Values estimated by a neural network for possibly hypothetical materials (not first-principles results)

| Compound | Functional | Remark | Result |
|---|---|---|---|
| RbMnF3(100)/Cs2ZrCl6(111) junction | ML-r2SCAN+rVV10 with HSE06 band edges | - | conduction band offset Ec(RbMnF3) − Ec(Cs2ZrCl6) 2.3 eV |
| PbS(100)/Ag3AsO3(11-20) (R3c) junction | ML-r2SCAN+rVV10 with HSE06 band edges | - | conduction band offset Ec(PbS) − Ec(Ag3AsO3) -0.9 eV |
| Fm-3m NaH(100) on Fm-3m Tl2PtCl6(100) | ML-r2SCAN+rVV10 with HSE06 band edges | - | conduction band offset Ec(NaH) − Ec(Tl2PtCl6) 3.6 eV |
| ScNiSb(100)/SiO2(101) (P43212) junction | ML-r2SCAN+rVV10 with HSE06 band edges | - | conduction band offset Ec(ScNiSb) − Ec(SiO2) -2.4 eV |
| ZnSe(100)/InAs(100) junction | ML-r2SCAN+rVV10 with HSE06 band edges | - | conduction band offset Ec(ZnSe) − Ec(InAs) 1.3 eV |
| KDyS2(0001)/Sr4P2O(110) junction | ML-r2SCAN+rVV10 with HSE06 band edges | 4f levels left out | conduction band offset Ec(KDyS2) − Ec(Sr4P2O) -0.4 eV |
| SnF4(001)/cubic ZrO2(110) junction | ML-r2SCAN+rVV10 with HSE06 band edges | - | conduction band offset Ec(SnF4) − Ec(ZrO2) -4.0 eV |
| LaSeF(0001)/MgSiAs2(110) junction | ML-r2SCAN+rVV10 with HSE06 band edges | - | conduction band offset Ec(LaSeF) − Ec(MgSiAs2) -0.3 eV |
| La2Pd2O5(110)/GaO2H(100) junction | ML-r2SCAN+rVV10 with HSE06 band edges | - | conduction band offset Ec(La2Pd2O5) − Ec(GaO2H) 0.2 eV |
| NaI(100)/SnO(001) junction | ML-r2SCAN+rVV10 with HSE06 band edges | - | conduction band offset Ec(NaI) − Ec(SnO) 2.4 eV |
| Sr3Sn2O7(100)/KBr(100) junction, lattice match 2 | ML-r2SCAN+rVV10 with HSE06 band edges | - | conduction band offset Ec(Sr3Sn2O7) − Ec(KBr) -0.8 eV |
| BaCu2O2(001)/RbErS2(0001) junction | ML-r2SCAN+rVV10 with HSE06 band edges | 4f levels left out | conduction band offset Ec(BaCu2O2) − Ec(RbErS2) -1.2 eV |
| P-4m2 InGaP2(100) [zincblende (110)] on P-4m2 Si3Ge(112) [diamond structure (110)] | ML-r2SCAN+rVV10 with HSE06 band edges | - | conduction band offset Ec(InGaP2) − Ec(Si3Ge) 0.5 eV |
| AlTaO4(010)/tetragonal PbTiO3(100) junction | ML-r2SCAN+rVV10 with HSE06 band edges | - | conduction band offset Ec(AlTaO4) − Ec(PbTiO3) 1.1 eV |
| BaO(100)/rhombohedral YSe(0001) junction | ML-r2SCAN+rVV10 with HSE06 band edges | - | conduction band offset Ec(BaO) − Ec(YSe) -0.4 eV |
| NaMgAs(101)/GeSe(100) junction | ML-r2SCAN+rVV10 with HSE06 band edges | - | conduction band offset Ec(NaMgAs) − Ec(GeSe) 0.5 eV |
| Ba3In2O6(001)/cubic ZnS(110) junction | ML-r2SCAN+rVV10 with HSE06 band edges | - | conduction band offset Ec(Ba3In2O6) − Ec(ZnS) -1.9 eV |
| Pnma BiCuS2(001) on R-3c Ba3W2O9(01-12) | ML-r2SCAN+rVV10 with HSE06 band edges | - | conduction band offset Ec(BiCuS2) − Ec(Ba3W2O9) -1.8 eV |
| rhombohedral InSe(0001)/La2O2S(0001) junction, lattice match 2 | ML-r2SCAN+rVV10 with HSE06 band edges | - | conduction band offset Ec(InSe) − Ec(La2O2S) -3.0 eV |
| Li3Sb(100)/InPO4(010) junction | ML-r2SCAN+rVV10 with HSE06 band edges | - | conduction band offset Ec(Li3Sb) − Ec(InPO4) 0.2 eV |
| Im-3 IrP3(100) on Pca21 Bi2MoO6(100) | ML-r2SCAN+rVV10 with HSE06 band edges | - | conduction band offset Ec(IrP3) − Ec(Bi2MoO6) 0.8 eV |
| La2O2Se(0001)/AgFeO2(10-10) (P63/mmc) junction | ML-r2SCAN+rVV10 with HSE06 band edges | - | conduction band offset Ec(La2O2Se) − Ec(AgFeO2) 1.6 eV |
| HfGeO4(001)/MgF2(110) junction | ML-r2SCAN+rVV10 with HSE06 band edges | - | conduction band offset Ec(HfGeO4) − Ec(MgF2) -1.3 eV |
| CaCN2(01-12)/Bi2O2Se(112) junction, lattice match 2 | ML-r2SCAN+rVV10 with HSE06 band edges | - | conduction band offset Ec(CaCN2) − Ec(Bi2O2Se) 3.3 eV |
| BaS3(001)/Ag2SO4(111) junction, lattice match 2 | ML-r2SCAN+rVV10 with HSE06 band edges | - | conduction band offset Ec(BaS3) − Ec(Ag2SO4) -0.6 eV |
| BaSe3(100)/Tm2O2S(0001) junction | ML-r2SCAN+rVV10 with HSE06 band edges | 4f levels left out | conduction band offset Ec(BaSe3) − Ec(Tm2O2S) -1.9 eV |
| K2SO4(100)/CaSc2O4(001) junction | ML-r2SCAN+rVV10 with HSE06 band edges | - | conduction band offset Ec(K2SO4) − Ec(CaSc2O4) 0.9 eV |
| ZnSiAs2(100)/SrO(100) junction | ML-r2SCAN+rVV10 with HSE06 band edges | - | conduction band offset Ec(ZnSiAs2) − Ec(SrO) -1.2 eV |
| Na2O(110)/LiH(100) junction | ML-r2SCAN+rVV10 with HSE06 band edges | - | conduction band offset Ec(Na2O) − Ec(LiH) -1.2 eV |
| I41/a CaZnF4(001) on Pm-3m SrTiO3(100) | ML-r2SCAN+rVV10 with HSE06 band edges | - | conduction band offset Ec(CaZnF4) − Ec(SrTiO3) 1.9 eV |
| Fd-3m MgAl2O4(111) on P6222 CrSi2(10-10) | ML-r2SCAN+rVV10 with HSE06 band edges | - | conduction band offset Ec(MgAl2O4) − Ec(CrSi2) 1.7 eV |
| RuSi(110)/CaHI(001) junction | ML-r2SCAN+rVV10 with HSE06 band edges | - | conduction band offset Ec(RuSi) − Ec(CaHI) -1.3 eV |